Estimated by a model fitted to DFT

Formula, Space group, Case, Functional, Remark, Result
monoclinic Ga₂O₃, -, Mnᵢ-Ti_Ga pair, surrogate HSE06, shallow levels aren't counted, transition level above valence band (+2/+1) 3.03 eV
monoclinic HfO2, P21/c, As on Hf's site next to S on O's site, surrogate HSE06, -, binding energy (positive if they attract) (As_Hf(+1) + S_O(0) → As_Hf–S_O(+1)) 1.6 eV